According to ML-r2SCAN, Ba<sub>2</sub>PdAgHf<sub>4</sub> (space group Amm2) has a L* of 76.0.
At the ML-r²SCAN+U level, Cs2PuCl6 (space group P-3m1) shows a ΔE to next VB (same spin) of 0.038 eV.
At the ML-r2SCAN level, BaMgWO<sub>5</sub> (space group P2<sub>1</sub>/c) shows an elastic modulus (E) of 107 GPa.
According to ML-r2SCAN, NiSGeO<sub>6</sub> (space group P4<sub>2</sub>nm) has an ab-plane hole mass of 4.0 m₀.
At the ML-r2SCAN level, Cr<sub>20</sub>CuSn<sub>3</sub>P<sub>3</sub>Pd (space group P4mm) shows a formation energy E<sub>f</sub> calculated with spin–orbit coupling (SOC) of -0.06 eV/atom.
According to ML-r²SCAN+rVV10, Sr<sub>4</sub>BiS<sub>2</sub> (space group Cmcm) has a bulk-to-shear modulus ratio of 1.61.
According to ML-r2SCAN, Sc<sub>16</sub>In<sub>8</sub>GaAg<sub>2</sub> (space group P3m1) has an intensity reflection coefficient at 650 nm of 54.7 %.
According to ML-r²SCAN + spin-orbit coupling, Rb<sub>2</sub>ThU<sub>3</sub>O<sub>12</sub> (space group R-3m) has a valence-band spin-splitting constant of 0.0000 eV Å.
According to ML-r2SCAN, ReOsCa (space group I4mm) has a volume of 20.4 Å³/atom.
At the ML-r2SCAN level, Fe<sub>2</sub>NiIr<sub>6</sub>Pd<sub>2</sub> (space group R-3m) shows a r.m.s. Fermi speed of 3.51 ×10⁵ m/s.
At the ML-r²SCAN, against HSE06's band edges level, Ag replacing Cd (Ag<sub>Cd</sub>) in CuCd<sub>2</sub>GaTe<sub>4</sub> (space group I-42m) shows a deepest defect energy level (above the VBM or below the CBM, whichever is closer) of 0.205 eV.
At the ML-r2SCAN level, Zr<sub>2</sub>Rh<sub>2</sub>ScBi (space group I-42d) shows a stiffness matrix element C<sub>11</sub> of 186 GPa.
According to ML-r2SCAN, Pd3PtAl2 (space group Cmmm) has an elastic modulus (E) of 167 GPa.
According to ML-r2SCAN, TlSnAs<sub>3</sub>S<sub>6</sub> (space group P31c) has an estimated volume deformation potential of the minimum direct band gap of 1.45 eV.
According to ML-r²SCAN+U shifted to the HSE06 gap, Ca2V5Ge2O13 (space group C2) has a direct absorption onset at α = 1 μm⁻¹ of 1.80 eV.
According to ML-r²SCAN+U, BiAsO<sub>3</sub> (space group P2<sub>1</sub>/c) has a vibrational contribution to the free energy at 1000 K of -286 meV/atom.